# Properties predicted by machine learning (not first-principles results)

When BeCd4Se5 (space group I-4) is calculated with ML-r2SCAN and r2SCAN+rVV10, the refractive index anisotropy (Δn) is 0.010.

We ran ML-DFT (r2SCAN) on NaSrGaN2 (space group P21/c) (temp. 300 K) and found that its isochoric heat capacity per unit volume is 2.34 MJ/(m³ K).

When yttrium oxide fluoride (space group P21/c) is calculated with ML-DFT (r2SCAN), the maximum longitudinal phonon frequency at the Gamma point is 649 cm-1.

When Mg2Cu4Al3 (space group Cmce) is calculated with ML-DFT (r2SCAN), the reflectivity at the dip is 60.2 %.